| formula | symmetry | system | theory | remark | result |
|---|---|---|---|---|---|
| NbRh3 | Pm-3m | neutral Rh vacancy, Rh-rich | ML-r2SCAN | - | ΔEf 2.87 eV |
| Sc3MgCu2 | P4/mmm | (110) surface | ML-RPBE | - | Ead of H using RPBE -0.81 eV |
| KNdTe2 | R-3m | (01-18) surface | ML-r2SCAN | - | surface energy σ 0.33 J m-2 |
| SrCaCuO₃ | C2/m | - | ML-r2SCAN and HSE06 | - | ε∞ 4.24 |
| CdAlSbTe | R3m | Te_Sb, at the chemical potential limit most favorable to the defect | ML-r2SCAN+rVV10 with HSE06 band edges | further charges may be stable | formation energy (EF = Eg/2) 0.38 eV |
| MgMnN2 | R-3m | Mg migration by the vacancy mechanism, charge: 3, path: the easiest | ML-r2SCAN on a learned potential's paths | - | E_mig 2.02 eV |
| V₇Nb₈PtN₁₆ | P1̄ | - | ML-r2SCAN | - | shear modulus of elasticity 166 GPa |
| ordered Ta₀.₁₈₇₅Nb₀.₈₁₂₅ | Amm2 | - | ML-r2SCAN | - | ρ(300 K) 21.1 micro-ohm cm |
| LaIn(VO4)2 | I-4m2 | - | ML-r2SCAN | - | me* 1.57 mₑ |
| amorphous SiO2/HfO2 with an oxide layer of 50% Ca and 50% Ti | - | - | ML-r2SCAN | a learned potential made the glass; this method failed a lab check; the HfO2 is largely crystalline | ΔVT -0.442 V |
| TeO_x-inserted amorphous SiO₂/HfO₂ at a cation dose of 3.6×10¹⁴ cm⁻² | - | - | ML-r2SCAN | a learned potential made the glass; this method failed a lab check; the HfO2 is largely crystalline | ΔVT -0.913 V |
| MoC(101̄0) [P6̄m2] on top of LiCl(100) [Fm3̄m] | - | - | ML-r2SCAN+rVV10 with HSE06 band edges | this method failed a lab check | Schottky barrier height for electrons 5.09 eV |
| Ba₂MgWO₆(100) [Fm3̄m] on top of SrTiN₂(001) [P4/nmm] | - | - | ML-r2SCAN+rVV10 | this method failed a lab check | ideal work of separation (W_sep) 2.80 J m-2 |
| KTl₇Te₂O₁₀ | Cm | - | ML-G0W0 with spin-orbit coupling | - | estimated band-gap energy 2.93 eV |
| CaPb₃S₄ | Cmmm | (131) surface | ML-r2SCAN | - | ionization potential (IP) 4.55 eV |
| InP(100) with a Pd₂As overlayer | - | - | ML-r2SCAN | - | energy per unit interface area 0.38 J m-2 |
| NbAs(101) [I4₁md] on top of BiTi₈O₇(010) [Cmmm] | - | - | ML-r2SCAN+rVV10 | this method failed a lab check | ideal work of separation (W_sep) 2.10 J m-2 |
| titanium-aluminum-antimony-selenium glass (48 at.% Ti, 9 at.% Al, 8 at.% Sb and 35 at.% Se) | - | - | ML-r2SCAN with HSE06's shift | a learned potential made the glass; this method failed a lab check | estimated optical band gap Eg from the Tauc plot 2.29 eV |
| Ti₂GaGe₃ | C222 | - | ML-r2SCAN | - | ρ(300 K) 20.0 micro-ohm cm |
| Pb(001) coating on Sr-terminated SrZrO₃(101) | - | - | ML-r2SCAN+rVV10 with HSE06 band edges | - | Schottky barrier height for electrons 2.13 eV |
| a-HfO₂/Ti₃Al interface | - | - | ML-r2SCAN | a learned potential made the glass; this method failed a lab check | Φm,eff 3.57 eV |
| Td-WTe₂–1L-MoSSe (Se side down) interface | - | - | ML-r2SCAN+rVV10 with HSE06 band edges | this method failed a lab check | Schottky barrier height for electrons 0.97 eV |
| a-HfO₂/crystalline Zr₃HfN₄ interface, with 4.5 interfacial O atoms per nm² | - | - | ML-r2SCAN | a learned potential made the glass; this method failed a lab check | Φm,eff 4.05 eV |
| CoSnSi | F4̄3m | - | ML-r2SCAN | - | incompressibility 139 GPa |
| BaU₂O₆ | Fm3̄m | - | ML-r2SCAN+U and HSE06 | - | εs 22.2 |
| P₁₉.₉Hf₁₁.₉Sr₄.₃O₃₅.₈N₂₈.₁ glass | - | - | ML-r2SCAN+rVV10 | a learned potential made the glass | mass density 5.24 g/cm³ |
| InP/AlAsSb (Sb content 25%) heterojunction (substrate: AlAs₀.₈₇₅Sb₀.₁₂₅(001)) | - | - | ML-HSE06 + spin-orbit coupling | this method failed a lab check | valence band discontinuity ΔEv (positive if higher in InP) -0.23 eV |
| PtRhS₃ | P2₁/m | - | ML-r2SCAN | - | incompressibility 82 GPa |
| Lu₂Ni₄GeP₃ | P4mm | (103) surface | ML-r2SCAN | - | Ead of H using r²SCAN -0.11 eV |
| La(OH)S | P21/m | - | ML-r2SCAN+U | - | me* 1.24 mₑ |
| InSbS₂ | P2₁/m | (111̄) surface | ML-r2SCAN | - | ionization potential (IP) 5.20 eV |
| Ba2ZrO4 | I4/mmm | interstitial Cl | an ML model of the study of a defect (r2SCAN, against HSE06's band edges) | further charges may be stable | E_f(defect) at EF = (EV + EC)/2 for the most favorable chemical potentials 3.16 eV |